Within ML-r²SCAN, the (120) face of orthorhombic Ti3Ge3CN (space group Pmn21) is found to have a γ_surf of 1.3 J/m². Within ML-r²SCAN, triclinic CaSn2O5 (calcium tin oxide) (space group P-1) is found to have a static dielectric constant κ of 14. amorphous Y0.7Ho0.3O1.09N0.27 on monolayer WS2 was studied in ML-r2SCAN with hybrid band edges (remark: a learned potential made the glass; this method failed a lab check; 4f levels left out), where its electron tunneling barrier equals 2.6 eV. Within ML-r²SCAN, tetragonal RbNa3Li12Ge4O16 (space group I4/m) (at a temperature of 300 K) is found to have a κL (isotopically pure) of 1.7 W m⁻¹ K⁻¹. A H_i center in rhombohedral Zn3InGaO6 (zinc indium gallium oxide) (space group R3m) was studied in ML-HSE (remark: further charges may be stable), where its (1+/0) donor level above the valence band equals 2.8 eV. Within ML-r2SCAN+rVV10, tetragonal Ge2OS3 (space group P-4n2) is found to have a formation enthalpy of -0.7 eV atom⁻¹. Within ML-r²SCAN, BiCuTeS (space group P21/c) is found to have a formation enthalpy of -0.2 eV atom⁻¹. Within ML-RPBE, the (100) face of orthorhombic ordered Hf0.5Ti0.5O2 (space group Cmmm) is found to have a RPBE ΔE_ads(*H) of 0.1 eV.